Estimated by a model fitted to DFT

cubic LiBr (100)/orthorhombic Gd3NbO7 (010) stack
functional: estimated r2SCAN+rVV10
work of separation: 0.67 J/m²

cubic LaB6 (111)/fcc Au (111) stack
functional: estimated r2SCAN+rVV10
work of separation: 1.83 J/m²

hexagonal Ru2B3 (10-12)/orthorhombic IrGe (011) stack
functional: estimated r2SCAN+rVV10
work of separation: 3.42 J/m²

orthorhombic FeAl6 (001)/hexagonal YCu5 (10-10) stack
functional: estimated r2SCAN+rVV10
work of separation: 2.9 J/m²

body-centered tetragonal In (101)/tetragonal NbP (101) stack
functional: estimated r2SCAN+rVV10
work of separation: 2.05 J/m²

body-centered tetragonal In (110)/orthorhombic AuSn4 (010) stack
functional: estimated r2SCAN+rVV10
work of separation: 0.86 J/m²

orthorhombic Zr2Se (010)/trigonal Li2CeN2 (0001) stack
functional: estimated r2SCAN+rVV10
remark: this method failed a lab check: work of separation
work of separation: 1.63 J/m²

P-62m Pd2Si(10-10) on Pm-3m TmMg(100)
functional: estimated r2SCAN+rVV10
work of separation: 3.53 J/m²

CrB-type TaB (001)/orthorhombic CaAg (010) stack
functional: estimated r2SCAN+rVV10
work of separation: 1.99 J/m²

P6/mmm AlB2(0001) on Immm K2PtS2(001)
functional: estimated r2SCAN+rVV10
remark: this method failed a lab check: work of separation
work of separation: 0.49 J/m²

P63/mmc BN(0001) on I4/mmm Sr4P2O(110)
functional: estimated r2SCAN+rVV10
work of separation: 0.32 J/m²

tetragonal Sn (100)/rock-salt NaI (110) stack
functional: estimated r2SCAN+rVV10
remark: this method failed a lab check: work of separation
work of separation: 0.29 J/m²

cubic MgAu (100)/cubic Lu2O3 (100) stack
functional: estimated r2SCAN+rVV10
remark: this method failed a lab check: work of separation
work of separation: 1.35 J/m²

fcc Pd (111)/hexagonal BaAgSb (11-20) stack
functional: estimated r2SCAN+rVV10
remark: this method failed a lab check: work of separation
work of separation: 2.43 J/m²

I4/mcm Nb5Ge3(110) on Pna21 MgSiN2(010)
functional: estimated r2SCAN+rVV10
remark: this method failed a lab check: work of separation
work of separation: 2.51 J/m²

tetragonal NbPd3 (001)/antifluorite Li2O (111) stack
functional: estimated r2SCAN+rVV10
remark: this method failed a lab check: work of separation
work of separation: 1.37 J/m²

cubic GaP (111)B/cubic GaAs (111)B stack
functional: estimated r2SCAN+rVV10
work of separation: 1.92 J/m²

wurtz-kesterite Ag2ZnSiS4 (010)/A-type Nd2O3 (0001) stack
functional: estimated r2SCAN+rVV10
work of separation: 0.91 J/m²

Pbam Ru5Si3(100) on Pm-3m TiRe(100)
functional: estimated r2SCAN+rVV10
work of separation: 5.81 J/m²

Imma Zn2SnO4(010) [spinel (110)] on Fm-3m Xe(110)
functional: estimated r2SCAN+rVV10
work of separation: 0.26 J/m²

film of CoAl (110) on Mn5Si3-structured Ti5Si3 (10−10)
functional: estimated r2SCAN+rVV10
remark: this method has passed no lab check, and failed one on pairs that react
work of separation: 4.09 J/m²

cubic MgPd (100)/1T-PtTe2 (0001) stack
functional: estimated r2SCAN+rVV10
work of separation: 1.57 J/m²

orthorhombic TiGe2 (111)/bcc Li (100) stack
functional: estimated r2SCAN+rVV10
work of separation: 1.85 J/m²

cubic PtAl (111)/fcc Th (100) stack
functional: estimated r2SCAN+rVV10
work of separation: 3.96 J/m²